Approximate values from a learned model for possibly hypothetical materials (not simulated directly):

Crystal & Symmetry & System & Functional & Work function [eV] \\
\hline
Sc$_{2}$GeSe(10$\bar{1}$1) & R$\bar{3}$m & - & ML-r2SCAN+rVV10 & 4.00 \\
titanium strontium silicide (TiSrSi) & Cmcm & (1 5 1) face & ML-r²SCAN & 2.84 \\
SrFeGe & Pnma & (001) surface & ML-r²SCAN & 2.24 \\
molybdenum monocarbide (MoC) & P$\bar{6}$m2 & (20$\bar{2}$1) face & ML-r²SCAN & 4.26 \\